Estimated by a model fitted to DFT

At the estimated r2SCAN+rVV10 level, Cmcm LaRh(010) grown on Fm-3m Co₂MnAl(100) shows a work of separation W_sep of 3.02 J/m².